Ag$_{2}$GaBO$_{4}$ (space group No. 8) by ML-r²SCAN → high-frequency dielectric constant 4.62